Surrogate-model predictions for possibly hypothetical materials:

crystal & theory & remark & effective work function (EWF) [eV] \\
\hline
Al2O3/Ru3W interface, interfacial oxygen 4.5 nm⁻² & ML-r²SCAN & a learned potential made the glass; this method failed a lab check & 4.99 \\
ZrO2/crystalline ReZr interface & ML-r²SCAN & a learned potential made the glass; this method failed a lab check & 3.60 \\